Q: What does ML-r2SCAN give for Ge₂Po (#63)?
A: The average interband contribution to Im(ε) in the 800–2500 nm range is 17.1.

Q: What does ML-r2SCAN give for LaNi₄CuSb₂ (#166)?
A: The average interband contribution to Im(ε) in the 800–2500 nm range is 32.5.

Q: What does ML-r2SCAN give for NiRuPt₁₄ (#225)?
A: The average interband contribution to Im(ε) in the 800–2500 nm range is 74.6.

Q: What does ML-r2SCAN give for BaPt₆Ga₁₂ (#166)?
A: The average interband contribution to Im(ε) in the 800–2500 nm range is 42.8.